Machine-learning estimates, not calculations

- wurtzite AlN, Fe at a site normally held by Al directly beside the Al interstitial: estimated HSE06 binding energy of the neutral pair 3.88 eV
- ZB GaAs, Ga_As-W_Ga pair: ML-predicted HSE06 binding energy for E_F pinned at the conduction band's bottom 1.18 eV
- monoclinic ZrO2, La on the Zr sublattice with Si at a site normally held by O as its nearest neighbour: ML-HSE06 neutral binding energy 3.03 eV
- rock-salt MgO, Cr_i-Cu_i complex: surrogate HSE06 fixed-charge binding energy (q = -1) 0.89 eV
- HfZrO4 in Pc, nearest-neighbor pair of Se substituting for O and Ba replacing a Zr atom, an ordered alloy: ML-HSE06 defect-pair binding energy for Ba_Zr(0) + Se_O(+4) → Ba_Zr–Se_O(+4) 2.62 eV
- monoclinic HfO2 in P21/c, Ca on Hf's site next to interstitial vanadium (V, which isn't a vacancy): ML-predicted HSE06 E_bind for Fermi level at the host's own trapped hole's level (energy released on pairing) 0.42 eV
- alpha-quartz SiO2 in P3221, one B atom in place of a host Si atom and an extra Si atom between lattice sites side by side: ML-estimated HSE06 binding energy (Fermi level at mid-gap) 4.31 eV
- 4H-SiC, Co_Si substitution next to Si on the C site: ML-predicted HSE06 binding energy at E_F = the valence band's top 1.97 eV